Estimates from a network trained on simulations for known or invented materials

We ran ML-r2SCAN on the (510) facet of PdPt4Au intermetallic (C2/m) and found that its γ_surf is 1.48 J/m2.
We ran ML-r²SCAN+rVV10 on Y24Co2As3Pt3Se16(10-17) surface (R3m) and found that its γ_surf is 1.06 J/m2.
When the (110) facet of Ni6IrPt intermetallic (P4/mmm) is calculated with ML-r2SCAN, the γ_surf is 2.36 J/m2.
When Si10Ir6O27(0001) surface (R3m) is calculated with ML-r2SCAN, the γ_surf is 1.29 J/m2.
When the (110) facet of rubidium palladium hafnium telluride Rb2Pd3HfTe6 (P2/m) is calculated with ML-r²SCAN+rVV10, the γ_surf is 0.38 J/m2.
We ran ML-r2SCAN on the (010) facet of silver yttrium tantalum oxide AgY5Ta4O18 (Pmc2_1) and found that its γ_surf is 1.13 J/m2.
We ran ML-r2SCAN on the (010) facet of calcium mercury nitride Ca2HgN (Cmcm) and found that its γ_surf is 0.60 J/m2.
When the (100) facet of magnesium aluminum germanide Mg3Al2Ge3 (Pnma) is calculated with ML-r2SCAN, the γ_surf is 0.75 J/m2.